Learned estimates of DFT results for real and hypothetical materials (not calculations).

When an oxygen self-interstitial in Al2GeO5 (space group No. 2) (in the growth that favours it most) is calculated with ML-r2SCAN with HSE06 band edges (remark: further charges may be stable), the defect formation enthalpy with the Fermi energy at midgap is 4.2 eV.
When germanium at the sulfur position in CuYTeS (space group No. 14) (in the growth that favours it most) is calculated with ML-r2SCAN with HSE06 band edges (remark: further charges may be stable), the defect formation enthalpy with the Fermi energy at midgap is 2.1 eV.
We ran ML-r2SCAN+rVV10 with HSE06 band edges on germanium at the phosphorus position in In2Sr3P4 (space group No. 58) (in the growth that favours it most) (remark: further charges may be stable) and found that its defect formation enthalpy with the Fermi energy at midgap is 0.9 eV.
We ran ML-r2SCAN with HSE06 band edges on Mg on Bi's site in CaBi2Ta2O9 (space group Cmc21) (in the growth that favours it most) (remark: further charges may be stable) and found that its defect formation enthalpy with the Fermi energy at midgap is 1.2 eV.